Rough figures, taken from calculations and perturbed at random

polar orthorhombic HfO2, substitutional N on the O site paired with the Sr-on-Hf substitution at nearest-neighbour distance / approximate HSE06 (remark: the host may rearrange around N_O–Sr_Hf(+5); N_O–Sr_Hf(+5) may not be converged; the host may rearrange around N_O(+5); N_O(+5) may not be converged) / binding energy of the +5 complex 2.19 eV
TiO2 (I41/amd), interstitial Ge, q = +4, anatase / approximate HSE06 / migration barrier (in all three dimensions) 0.93 eV
quartz (SiO2) (P3221), C on the Si site next to an extra, interstitial K atom / approximate HSE06 / transition level above valence band (+1/0) 5.44 eV
4H-SiC, B_C-F_C pair / approximate HSE06 / binding energy for E_F pinned at mid-gap 0.87 eV
hexagonal La2O3, substitutional Y on the La site as a nearest neighbour of substitutional Y on the La site / approximate HSE06 / transition level above valence band (0/-1) 5.41 eV
Hf0.5Zr0.5O2 in hafnia's polar orthorhombic form, with Hf and Zr in alternate (001) planes, Sc occupying one Hf site paired with one Si atom in place of a host Hf atom at nearest-neighbour distance / approximate HSE06 / transition level above valence band (0/-1) 1.23 eV
β-Ga2O3 (C2/m), Ga atom at an interstitial site / approximate HSE06 / transition level above valence band (+3/+1) 3.25 eV
Si2N2O, H on interstitial sites [-1], orthorhombic / approximate r2SCAN / migration barrier (along [0 1 0]) 1.17 eV
α-Al2O3, nearest-neighbour pair of one Zr atom in place of a host Al atom and Mg at a site normally held by Al / approximate HSE06 / -1/-2 level relative to the VBM 8.72 eV
C (Fd-3m), complex of phosphorus substituting for carbon and a H_i interstitial / approximate HSE06 (remark: P_C–H_i(+2) is lower with its parts further apart) / ε(+2/+1) referenced to the valence band edge 1.02 eV
In0.5Ga0.5As, with In and Ga in alternate (001) planes (the real alloy is mostly random), In monovacancy next to substitutional Be on the Ga site / approximate HSE06 (remark: Be_Ga–v_In(-3) can rearrange into a lower defect; Be_Ga–v_In can rearrange into a lower defect; at or just beyond a band edge in HSE06) / position of the -2/-3 level above the VBM 0.65 eV
GeO2, Mn_i, q = +1, rutile, unpaired electrons: 4 / approximate r2SCAN (remark: At the lowest form or the saddle a carrier is only weakly bound, and spreads over much of the supercell) / diffusion barrier (along [0 0 1]) 1.26 eV